A fitted model's guesses for real and hypothetical materials

1. Mn4Ga3GePt3Rh (P4/mmm): ML-r2SCAN estimated band gap 0.00 eV